HgSmRb$_2$CsSe$_4$ (space group Cmcm); ML-r2SCAN; modulus of elasticity in shear 13 GPa